Estimates from a network trained on simulations for real and hypothetical materials (not simulated directly).

(001)-oriented Ta$_2$HfN surface (space group P4/nmm) by ML-RPBE → adsorption energy of N by RPBE 0.82 eV
Sb16S7 (space group I-43m), (111) surface by ML-DFT (r2SCAN) → adsorption energy of H by r2SCAN 0.01 eV
(001)-oriented Cu$_2$Pt surface (space group I4$_1$/amd) by ML-DFT (r2SCAN) → adsorption energy of NH3 by r2SCAN -0.88 eV
(001)-oriented Cu$_2$Y$_3$ surface (space group I4/mmm) by ML-RPBE → adsorption energy of O by RPBE -2.96 eV
Co2GaGe2 (space group P-3m1), (0001) surface by ML-RPBE → adsorption energy of S by RPBE -0.44 eV
(201)-oriented VTi$_3$C$_4$ surface (space group Cmmm) by ML-RPBE → adsorption energy of S by RPBE -0.69 eV
(201)-oriented CuNi$_2$Zr$_2$ surface (space group P4/mbm) by an ML model of the study of adsorption in HSE06+D4 (starting from r²SCAN's structures) → adsorption energy of S by HSE06+D4 -3.11 eV
(10-1)-oriented PtPd$_6$Mo$_2$ surface (space group C2/m) by ML-RPBE → adsorption energy of O by RPBE -0.43 eV
(112)-oriented Al$_5$Cu$_6$ surface (space group C2/c) by an ML model of the study of adsorption in HSE06 (starting from r²SCAN's structures) → adsorption energy of H by HSE06 -0.23 eV
(100)-oriented BiRb surface (space group P2$_1$/c) by an ML model of the study of adsorption in HSE06+D4 (starting from r²SCAN+rVV10's structures) → adsorption energy of CO by HSE06+D4 -0.23 eV
GePbO3 (space group I4/m), (110) surface by an ML model of the study of adsorption in HSE06+D4 (starting from r²SCAN's structures) → adsorption energy of HCOO by HSE06+D4 0.31 eV
(111)-oriented SnRhSbO$_6$ surface (space group Cmmm) by an ML model of the study of adsorption in HSE06 (starting from r²SCAN's structures) → adsorption energy of H by HSE06 -1.77 eV
(01-14)-oriented Pd$_9$Ga$_2$ZnCa$_2$Ba$_4$ surface (space group P-3m1) by ML-DFT (r2SCAN) → adsorption energy of H by r2SCAN -0.56 eV
vanadium pentoxide (V$_2$O$_5$) (space group C2/m), (001) face by an ML model of the study of adsorption in HSE06 (starting from r²SCAN's structures) → adsorption energy of Cl by HSE06 1.72 eV
(110)-oriented Al$_4$RuY$_2$Ge$_2$ surface (space group I4/mmm) by ML-DFT (r2SCAN) → adsorption energy of O by r2SCAN -2.24 eV
(0001)-oriented Ga$_2$Cr$_2$C surface (space group P6$_3$/mmc) by an ML model of the study of adsorption in HSE06 (starting from r²SCAN's structures) → adsorption energy of O by HSE06 -0.63 eV
(10-10)-oriented MoCu$_3$V$_6$Ta$_3$ surface (space group P6$_3$mc) by an ML model of the study of adsorption in HSE06 (starting from r²SCAN's structures) → adsorption energy of O by HSE06 -2.91 eV
(112)-oriented GaC surface (space group P4$_2$/nmc) by ML-RPBE → adsorption energy of H by RPBE -0.58 eV
(102)-oriented Ir$_4$LaCaSi$_4$ surface (space group P4/mmm) by ML-DFT (r2SCAN) → adsorption energy of NH3 by r2SCAN -1.27 eV
(001)-oriented In$_4$Ru$_2$YCa surface (space group Amm2) by an ML model of the study of adsorption in HSE06+D4 (starting from r²SCAN's structures) → adsorption energy of OH by HSE06+D4 -1.49 eV
(101)-oriented RhBiZr$_{14}$Sr$_2$N$_{17}$ surface (space group I-4) by an ML model of the study of adsorption in HSE06+D4 (starting from r²SCAN's structures) → adsorption energy of F by HSE06+D4 -2.27 eV
(10-11)-oriented Hf$_5$S$_8$ surface (space group R-3m) by ML-RPBE → adsorption energy of O by RPBE -1.18 eV
(100)-oriented Sn$_3$Co surface (space group Pnma) by an ML model of the study of adsorption in HSE06 (starting from r²SCAN+rVV10's structures) → adsorption energy of O by HSE06 0.94 eV
(101)-oriented V$_5$Sb$_4$ surface (space group I4/m) by an ML model of the study of adsorption in HSE06 (starting from r²SCAN's structures) → adsorption energy of H by HSE06 -0.07 eV
Ba2PtCu (space group Amm2), (010) surface by an ML model of the study of adsorption in HSE06+D4 (starting from r²SCAN's structures) → adsorption energy of H by HSE06+D4 -0.60 eV
(20-23)-oriented GaV$_4$C$_2$ surface (space group P6$_3$/mmc) by ML-RPBE → adsorption energy of N by RPBE -1.76 eV
(110)-oriented SnHgCs$_2$S$_4$ surface (space group C2/c) by ML-RPBE → adsorption energy of H by RPBE 0.68 eV
(01-12)-oriented La$_3$SbTe$_2$ surface (space group R-3m) by ML-RPBE → adsorption energy of OH by RPBE -1.78 eV
(10-10)-oriented V$_3$GeN$_2$ surface (space group P6$_3$/mmc) by an ML model of the study of adsorption in HSE06 (starting from r²SCAN's structures) → adsorption energy of OH by HSE06 -0.84 eV
(100)-oriented IrSrO$_3$ surface (space group C2/m) by ML-RPBE → adsorption energy of Cl by RPBE -1.28 eV
V3W3Rh2 (space group R32), (0001) surface by ML-RPBE → adsorption energy of S by RPBE -2.79 eV
Tl3AsS4 (space group Pnma), (110) surface by ML-RPBE → adsorption energy of H by RPBE 0.77 eV